# Neural-network predictions for possibly hypothetical materials (not simulated directly)

compound; space group; method; C11 [GPa]
HoIrSi3; I4mm; ML-DFT (r2SCAN); 215
PtGeSe4; Cm; ML-r2SCAN+rVV10; 50
NaO2; Pbca; ML-DFT (r2SCAN); 66
Al5S8; F-43m; ML-DFT (r2SCAN); 102
CoHfSbO6; P42nm; ML-DFT (r2SCAN); 274
ZrScS2; R-3m; ML-DFT (r2SCAN); 185
La3Pd2Pt2Sb4; Immm; ML-DFT (r2SCAN); 134
Ti3NiN; Pm-3m; ML-DFT (r2SCAN); 381
W2Rh5Ir; I4/mmm; ML-DFT (r2SCAN); 517
BaSnRuO5; P-6m2; ML-DFT (r2SCAN); 219
Ti2SiPt; P4/mmm; ML-DFT (r2SCAN); 230
Ca2Cu2Sn; Cmmm; ML-DFT (r2SCAN); 84
Sr3Cu; P63/mmc; ML-DFT (r2SCAN); 23
Mg3ZrGeMoO10; I41/acd; ML-DFT (r2SCAN); 248
Ti4CGe2; Pbam; ML-DFT (r2SCAN); 248
ZrGe4As3Pd; Fmm2; ML-DFT (r2SCAN); 151
HgClBr; Cmc21; ML-r2SCAN+rVV10; 30
RbY2TaSbO8; P1; ML-DFT (r2SCAN); 193
MgRh2Ti; P6222; ML-DFT (r2SCAN); 256
CaLaCuAl7; P4mm; ML-DFT (r2SCAN); 127
Mg3NiSb; P4/nmm; ML-r2SCAN+rVV10; 101
NiCuAu; C2/m; ML-DFT (r2SCAN); 236
Sc2Ru4GaAl; P4/mmm; ML-DFT (r2SCAN); 278
BaEuGa4O8; Imm2; ML-DFT (r2SCAN); 159